Estimates for ideal, clean interfaces

## PdSb₂(110) on a Mo(110) substrate
ML-estimated r2SCAN+rVV10 results
interfacial work of separation: 3.39 J m-2

## Ca(001) on top of B-terminated W₂B(001)
ML-estimated r2SCAN+rVV10 results
remark: this method has passed no lab check, and failed one on pairs that react
interfacial work of separation: 2.44 J m-2